Estimated by a model fitted to DFT

{"compound": "R-3 NaBiO3(0001) on R-3c IrF3(0001)", "method": "ML-r2SCAN+rVV10", "work per unit area to separate the interface into two free surfaces [J m-2]": 0.9}
{"compound": "P21/m TaS3(10-2) on P63/mmc Al5C3N(0001)", "method": "ML-r2SCAN+rVV10", "remark": "this method failed a lab check: work of separation", "work per unit area to separate the interface into two free surfaces [J m-2]": 0.4}
{"compound": "face-centered cubic Pt (100)/D019 Ti₃Al (10-10) interface", "method": "ML-r2SCAN+rVV10", "work per unit area to separate the interface into two free surfaces [J m-2]": 6.4}
{"compound": "hexagonal MoN (11-20)/orthorhombic Ca₂SnO₄ (010) interface", "method": "ML-r2SCAN+rVV10", "remark": "this method failed a lab check: work of separation", "work per unit area to separate the interface into two free surfaces [J m-2]": 2.2}
{"compound": "α-Ti₃SiC₂ (0001)/cubic ScB₁₂ (110) interface", "method": "ML-r2SCAN+rVV10", "work per unit area to separate the interface into two free surfaces [J m-2]": 5.8}
{"compound": "B1 NdS (100)/trigonal CaMg₂Sb₂ (0001) interface", "method": "ML-r2SCAN+rVV10", "remark": "this method failed a lab check: work of separation", "work per unit area to separate the interface into two free surfaces [J m-2]": 0.8}
{"compound": "R-3m As(0001) on Pmc21 ScAlN2(010) [wurtzite (10-10)]", "method": "ML-r2SCAN+rVV10", "remark": "this method failed a lab check: work of separation", "work per unit area to separate the interface into two free surfaces [J m-2]": 1}
{"compound": "R3m NiS(11-20) on Fd-3m LaRu2(110)", "method": "ML-r2SCAN+rVV10", "work per unit area to separate the interface into two free surfaces [J m-2]": 2.7}
{"compound": "film of Ti (0001) on SrMoO₃ (110)", "method": "ML-r2SCAN+rVV10", "remark": "this method has passed no lab check, and failed one on pairs that react", "reversible work per unit area to separate the interface into two free surfaces [J m-2]": 3.7}
{"compound": "cubic Laves phase NdMg₂ (111)/tetragonal Zr₂Ni (110) interface", "method": "ML-r2SCAN+rVV10", "work per unit area to separate the interface into two free surfaces [J m-2]": 2.6}
{"compound": "tetragonal Zr₃Si (110)/trigonal Ta₂C (0001) interface", "method": "ML-r2SCAN+rVV10", "work per unit area to separate the interface into two free surfaces [J m-2]": 4.5}
{"compound": "Fm-3m Cu(111) on Cmc21 Ag5SbS4(010)", "method": "ML-r2SCAN+rVV10", "remark": "this method failed a lab check: work of separation", "work per unit area to separate the interface into two free surfaces [J m-2]": 1.5}
{"compound": "tetragonal LaCuOS (001)/cubic HgF₂ (110) interface", "method": "ML-r2SCAN+rVV10", "work per unit area to separate the interface into two free surfaces [J m-2]": 1.1}
{"compound": "bcc Cr (110)/tetragonal Nb₄N₅ (100) interface", "method": "ML-r2SCAN+rVV10", "work per unit area to separate the interface into two free surfaces [J m-2]": 3.4}
{"compound": "orthorhombic Mo₂C (010)/cubic YZn (100) interface", "method": "ML-r2SCAN+rVV10", "work per unit area to separate the interface into two free surfaces [J m-2]": 3.7}
{"compound": "orthorhombic CuSe₂ (010)/rhombohedral Bi₂GeTe₄ (0001) interface", "method": "ML-r2SCAN+rVV10", "remark": "this method failed a lab check: work of separation", "work per unit area to separate the interface into two free surfaces [J m-2]": 0.3}
{"compound": "cubic SrHg (100)/cubic VFeSb (110) interface", "method": "ML-r2SCAN+rVV10", "remark": "this method failed a lab check: work of separation", "work per unit area to separate the interface into two free surfaces [J m-2]": 2.1}
{"compound": "R-3m RbYS2(10-14) on P-4m2 InGaAs2(100) [zincblende (110)]", "method": "ML-r2SCAN+rVV10", "work per unit area to separate the interface into two free surfaces [J m-2]": 0.5}
{"compound": "hexagonal WN (0001)/tetragonal Hf₃Ge₂ (100) interface", "method": "ML-r2SCAN+rVV10", "work per unit area to separate the interface into two free surfaces [J m-2]": 4.6}
{"compound": "I4/mcm Hf2Ge(112) on P4/mmm CoPt(100)", "method": "ML-r2SCAN+rVV10", "work per unit area to separate the interface into two free surfaces [J m-2]": 4.4}
{"compound": "hexagonal Nb₄AlC₃ (0001)/tetragonal NbPd₃ (112) interface", "method": "ML-r2SCAN+rVV10", "work per unit area to separate the interface into two free surfaces [J m-2]": 4.4}
{"compound": "monoclinic ZrTe₃ (001)/tetragonal CoPt (001) interface", "method": "ML-r2SCAN+rVV10", "work per unit area to separate the interface into two free surfaces [J m-2]": 1.9}
{"compound": "R-3m LiPb(11-20) on F-43m GaAs(110)", "method": "ML-r2SCAN+rVV10", "remark": "this method failed a lab check: work of separation", "work per unit area to separate the interface into two free surfaces [J m-2]": 0.7}
{"compound": "monoclinic Co₂Al₉ (001)/trigonal SrMg₂As₂ (10-11) interface", "method": "ML-r2SCAN+rVV10", "remark": "this method failed a lab check: work of separation", "work per unit area to separate the interface into two free surfaces [J m-2]": 1.2}